{"compound": "CdGa2SiP4", "space_group": "P-42m", "method": "ML-r2SCAN+rVV10", "mean lattice thermal conductivity with one isotope of each element at 300 K by the Boltzmann equation in r2SCAN [W/(m K)]": 25.6}
{"compound": "As2SiO3", "space_group": "Cmcm", "system": "temperature: 300", "method": "ML-DFT (r2SCAN)", "mean lattice thermal conductivity with one isotope of each element at 300 K by the Boltzmann equation in r2SCAN [W/(m K)]": 5.4}
{"compound": "LuFe3CoAs12", "space_group": "No. 148", "system": "temperature: 300", "method": "ML-DFT (r2SCAN)", "mean lattice thermal conductivity with one isotope of each element at 300 K by the Boltzmann equation in r2SCAN [W/(m K)]": 2.17}
{"compound": "Cs6TlLaSb4", "space_group": "R32", "system": "temperature: 300", "method": "ML-DFT (r2SCAN)", "mean lattice thermal conductivity with one isotope of each element at 300 K by the Boltzmann equation in r2SCAN [W/(m K)]": 0.265}
{"compound": "Ga3PSe3", "space_group": "No. 31", "system": "300 K", "method": "ML-DFT (r2SCAN)", "isotopically pure lattice thermal conductivity [W/(m K)]": 8.4}
{"compound": "Y2NiO4", "space_group": "No. 36", "system": "300 K", "method": "ML-r2SCAN+U", "isotopically pure lattice thermal conductivity [W/(m K)]": 5.0}
{"compound": "Ag14H22C13O22", "space_group": "No. 6", "system": "300 K", "method": "ML-DFT (r2SCAN)", "isotopically pure lattice thermal conductivity [W/(m K)]": 0.63}
{"compound": "Ca5MgS6", "space_group": "No. 36", "method": "ML-r2SCAN+rVV10", "mean lattice thermal conductivity with one isotope of each element at 300 K by the Boltzmann equation in r2SCAN [W/(m K)]": 6.5}
{"compound": "HgCaO2", "space_group": "No. 166", "system": "300 K", "method": "ML-DFT (r2SCAN)", "isotopically pure lattice thermal conductivity [W/(m K)]": 16.7}
{"compound": "strontium titanium trioxide (SrTiO3)", "space_group": "No. 194", "system": "300 K", "method": "ML-DFT (r2SCAN)", "isotopically pure lattice thermal conductivity [W/(m K)]": 3.8}
{"compound": "Na2Sr3LiInAs14", "space_group": "P21", "method": "ML-r2SCAN+rVV10", "mean lattice thermal conductivity with one isotope of each element at 300 K by the Boltzmann equation in r2SCAN [W/(m K)]": 0.66}
{"compound": "InAsTe2", "space_group": "No. 8", "method": "ML-r2SCAN+rVV10", "mean lattice thermal conductivity with one isotope of each element at 300 K by the Boltzmann equation in r2SCAN [W/(m K)]": 1.25}
{"compound": "Cu2WSiTe3S", "space_group": "No. 8", "system": "300 K", "method": "ML-r2SCAN+rVV10", "isotopically pure lattice thermal conductivity [W/(m K)]": 6.7}
{"compound": "CsK2Ag3P2", "space_group": "No. 166", "system": "temperature: 300", "method": "ML-DFT (r2SCAN)", "mean lattice thermal conductivity with one isotope of each element at 300 K by the Boltzmann equation in r2SCAN [W/(m K)]": 1.00}
{"compound": "K7Na3Mn3GeH21", "space_group": "No. 51", "system": "300 K", "method": "ML-DFT (r2SCAN)", "isotopically pure lattice thermal conductivity [W/(m K)]": 1.28}
{"compound": "ZnNiP2S6", "space_group": "No. 10", "system": "temperature: 300", "method": "ML-r2SCAN+rVV10", "mean lattice thermal conductivity with one isotope of each element at 300 K by the Boltzmann equation in r2SCAN [W/(m K)]": 3.7}